Estimates, from a fitted model

Columns: ML-estimated band gap [electron-volts]; ML-estimated average volume per atom [Å³]; ML-estimated thermal conductivity [W/m·K]
CeTa₂FeOF₁₃: 3.29 14.43 1.08
Ba₂MgS₆Mo: 1.27 23.6 0.95
Sr₂ZrMn₀.₉₆Ti₀.₀₄O₆: 2.37 12.45 3.65
K₁.₆Li₀.₄Nb₃O₈: 3.50 14.28 1.87
Ga₀.₉₂₇S₀.₉₆Se₀.₀₄ (space group Fm-3m): 2.48 20.7 5.6
Cd₃Ga₃B₄PS₁₆: 3.22 20.0 1.60
Li₀.₀₁Ag₀.₉₉InSe₂: 1.28 27.3 0.96
Sc₀.₅₈Al₀.₄₂N: 2.70 10.35 9.4
SnPdS₄: 1.28 20.5 10.8
Nd4Se3S4: 1.67 24.0 1.61
BaZrS0.41Se2.59 (space group Pnma): 1.31 27.4 0.92
nickel dioxide: 0.96 9.76 61
AgCuHgGeS₄: 1.42 21.2 0.82
In₄TeH₄Br₁₀O₂₆: 3.71 15.54 1.30
Sr₀.₉₈La₀.₀₂Sc₄O₇: 5.50 12.09 3.79
Ba₂SnSiAs₄: 1.00 28.7 1.49
S0.6Se0.4: 2.24 26.2 1.84
Ba₃MoN₄: 2.04 20.6 2.21
In₀.₇₉Ga₀.₂₁N: 1.27 14.48 30.3
Zr₀.₈Co₀.₂O₂: 2.87 11.36 3.23
Sr1.724H2.447Cl0.95I0.05: 3.52 17.80 2.22
PdGeO₃: 2.65 12.76 15.5
Ni₂O₂Pb: 1.42 13.74 11.1
Mn2Pd3S8 (space group P-3m1): 0.96 19.10 4.89